ML-r²SCAN+U predicts that manganese chromium oxide (Mn<sub>2</sub>Cr<sub>3</sub>O<sub>12</sub>) (space group P2<sub>1</sub>/c, no. 14) has a lowest energy among non-FM spin configurations, referenced to FM of -5 meV per magnetic atom. ML-r²SCAN+U gives AgMo<sub>3</sub>O<sub>16</sub>P<sub>3</sub> (space group P-1, no. 2) a lowest energy among non-FM spin configurations, referenced to FM of -2 meV per magnetic atom. ML-DFT (r2SCAN) gives sodium manganese telluride (Na<sub>6</sub>Mn<sub>4</sub>Te<sub>9</sub>) (space group P-3m1, no. 164) a lowest energy among non-FM spin configurations, referenced to FM of 13 meV per magnetic atom. ML-r²SCAN+U predicts that the Mn-Cr-Ga compound Mn<sub>2</sub>Cr<sub>3</sub>Ga<sub>12</sub> (space group P2<sub>1</sub>/c, no. 14) has a lowest energy among non-FM spin configurations, referenced to FM of -51 meV per magnetic atom. ML-r²SCAN+U predicts that Ni<sub>3</sub>TiSe<sub>2</sub>O<sub>11</sub> (space group P1, no. 1) has a lowest energy among non-FM spin configurations, referenced to FM of -9 meV per magnetic atom. ML-DFT (r2SCAN) gives the Mn-Ru-Ga compound Mn<sub>3</sub>Ru<sub>2</sub>Ga<sub>3</sub> (space group P4/mmm, no. 123) a lowest energy among non-FM spin configurations, referenced to FM of -83 meV per magnetic atom. ML-r²SCAN+U predicts that FeSrFr<sub>2</sub>I<sub>5</sub>F (space group Cm, no. 8) has a lowest energy among non-FM spin configurations, referenced to FM of -1 meV per magnetic atom. ML-r²SCAN+U predicts that Cu<sub>5</sub>GeO<sub>10</sub>B<sub>2</sub> (space group Pnma, no. 62) has a lowest energy among non-FM spin configurations, referenced to FM of -13 meV per magnetic atom. ML-DFT (r2SCAN) predicts that Ag2Ni17 (space group R-3m) has a lowest energy among non-FM spin configurations, referenced to FM of 17 meV per magnetic atom. ML-r²SCAN+U gives iron tungsten oxide (Fe<sub>2</sub>W<sub>2</sub>O<sub>9</sub>) (space group C2/c, no. 15) a lowest energy among non-FM spin configurations, referenced to FM of -112 meV per magnetic atom. ML-DFT (r2SCAN) gives Co<sub>2</sub>Fe<sub>3</sub>Po<sub>5</sub> (space group P2, no. 3) a lowest energy among non-FM spin configurations, referenced to FM of -54 meV per magnetic atom. ML-DFT (r2SCAN) gives strontium nickel tantalum oxide (Sr<sub>2</sub>NiTa<sub>2</sub>O<sub>8</sub>) (space group Amm2, no. 38) a lowest energy among non-FM spin configurations, referenced to FM of -11 meV per magnetic atom. ML-r²SCAN+U predicts that Mn8Tl12TeOF24 (space group I-43m) has a lowest energy among non-FM spin configurations, referenced to FM of -11 meV per magnetic atom. ML-DFT (r2SCAN) gives HfZnNi<sub>7</sub>BIr (space group P4/mbm, no. 127) a lowest energy among non-FM spin configurations, referenced to FM of 2 meV per magnetic atom. ML-DFT (r2SCAN) gives EuLu2BeO5 (space group Pnma) a lowest energy among non-FM spin configurations, referenced to FM of -2 meV per magnetic atom. ML-r²SCAN+U gives Mg3Mn2O6 (space group C2/m) a lowest energy among non-FM spin configurations, referenced to FM of -22 meV per magnetic atom. ML-DFT (r2SCAN) gives the Re-Mg-Pt compound ReMg<sub>15</sub>Pt<sub>40</sub> (space group P1, no. 1) a lowest energy among non-FM spin configurations, referenced to FM of -1 meV per magnetic atom. ML-DFT (r2SCAN) gives manganese uranium oxide (MnU<sub>2</sub>O<sub>6</sub>) (space group P321, no. 150) a lowest energy among non-FM spin configurations, referenced to FM of -2 meV per magnetic atom. ML-r²SCAN+U+rVV10 gives potassium copper oxide (K<sub>2</sub>CuO<sub>2</sub>) (space group P6/mmm, no. 191) a lowest energy among non-FM spin configurations, referenced to FM of -1 meV per magnetic atom. ML-r²SCAN+rVV10 gives Bi2MnGeS6 (space group Pmn21) a lowest energy among non-FM spin configurations, referenced to FM of -14 meV per magnetic atom. ML-r²SCAN+U+rVV10 predicts that CuMoO4 (space group P2/c) has a lowest energy among non-FM spin configurations, referenced to FM of -11 meV per magnetic atom. ML-DFT (PBEsol) predicts that cobalt iridium carbide (Co<sub>3</sub>IrC) (space group Pm-3m, no. 221) has a lowest energy among non-FM spin configurations, referenced to FM of 26 meV per magnetic atom. ML-DFT (r2SCAN) predicts that cadmium nickel bismuth oxide (Cd<sub>24</sub>Ni<sub>7</sub>BiO<sub>32</sub>) (space group Cm, no. 8) has a lowest energy among non-FM spin configurations, referenced to FM of -7 meV per magnetic atom. ML-DFT (r2SCAN) gives the Ba-Ru-Pt-Rh compound Ba<sub>6</sub>Ru<sub>2</sub>PtRh<sub>3</sub> (space group I4/m, no. 87) a lowest energy among non-FM spin configurations, referenced to FM of -4 meV per magnetic atom.